Machine-learning estimates, not calculations

At the ML-predicted HSE06 level, sodium at a silicon site paired with a phosphorus atom occupying a silicon site in zircon (ZrSiO4) shows a neutral complex dissociation energy of 5.23 eV.

According to surrogate HSE06, a nearest-neighbor pair of a Ga_Si substitution and Ag substituting for Si in c-Si has a binding energy in the neutral charge state of 1.33 eV.

At the ML-HSE06 level, the first-neighbour pair formed by the O_i defect and a single Al atom replacing Ga in wurtzite GaN in P63mc (remark: shallow levels aren't counted) shows a transition level above valence band (+1/0) of 0.35 eV.

According to ML-estimated HSE06, Te occupying one O site as a nearest neighbour of Sc substituting for In in bixbyite In2O3 in Ia-3 (remark: shallow levels aren't counted) has a transition level for +4/+2 relative to the VBM of 0.86 eV.